Estimates for ideal, clean interfaces

{"formula": "cubic Mo3Al2C(100)/cubic Rh(100) junction", "xc": "ML-estimated r2SCAN+rVV10", "separation work [J m-2]": 4.99}
{"formula": "cubic HfIr3(100)/orthorhombic SrNbO3(010) junction", "xc": "ML-estimated r2SCAN+rVV10", "separation work [J m-2]": 3.79}
{"formula": "orthorhombic ScSi(010)/cubic Fe3Al(110) junction", "xc": "ML-estimated r2SCAN+rVV10", "separation work [J m-2]": 2.9}
{"formula": "Pm-3m ScPt(110) on Pnma CaZrO3(001)", "xc": "ML-estimated r2SCAN+rVV10", "remark": "this method failed a lab check: work of separation", "separation work [J m-2]": 1.96}
{"formula": "Re(0001)/W2B(101) stack", "xc": "ML-estimated r2SCAN+rVV10", "remark": "this method has passed no lab check, and failed one on pairs that react", "ideal work of separation (W_sep) [J m-2]": 5.49}
{"formula": "cubic Ni(110)/hexagonal Zn(0001) junction", "xc": "ML-estimated r2SCAN+rVV10", "separation work [J m-2]": 3.6}
{"formula": "hexagonal C(0001)/cubic GaN(111)A junction", "xc": "ML-estimated r2SCAN+rVV10", "remark": "this method failed a lab check: work of separation", "separation work [J m-2]": 0.74}
{"formula": "I4/mcm Zr2Si(211) on P63/mmc Os(10-10)", "xc": "ML-estimated r2SCAN+rVV10", "separation work [J m-2]": 5.3}
{"formula": "Ru(0001)/YF3(111) stack", "xc": "ML-estimated r2SCAN+rVV10", "remark": "this method failed a lab check: a work of adhesion's change between two substrates", "ideal work of separation (W_sep) [J m-2]": 0.71}
{"formula": "orthorhombic NiGe(001)/orthorhombic CuSe2(010) junction", "xc": "ML-estimated r2SCAN+rVV10", "separation work [J m-2]": 1.27}
{"formula": "P41212 Ti5Si4(100) on Ccce AuSn4(001)", "xc": "ML-estimated r2SCAN+rVV10", "separation work [J m-2]": 2.1}
{"formula": "cubic ZrIr3(110)/hexagonal Hf(10-11) junction", "xc": "ML-estimated r2SCAN+rVV10", "separation work [J m-2]": 6.17}
{"formula": "Cmcm Hf3AlN(021) on I4/mmm HfH2(101)", "xc": "ML-estimated r2SCAN+rVV10", "separation work [J m-2]": 3.04}
{"formula": "K(110)/ZnWO4(010) stack", "xc": "ML-estimated r2SCAN+rVV10", "remark": "this method failed a lab check: a work of adhesion's change between two substrates", "ideal work of separation (W_sep) [J m-2]": 0.78}
{"formula": "cubic HoHg(110)/cubic MgSe2(110) junction", "xc": "ML-estimated r2SCAN+rVV10", "remark": "this method failed a lab check: work of separation", "separation work [J m-2]": 2.53}
{"formula": "I41/a BaWO4(101) on R-3m Al4C3(0001)", "xc": "ML-estimated r2SCAN+rVV10", "separation work [J m-2]": 0.59}